Estimates from a network trained on simulations for known or invented materials (not first-principles results)

Q: What does ML-DFT (r2SCAN) give for the (100) face of Ga2CaTe4 [No. 14]?
A: The ionization potential is 5.32 eV.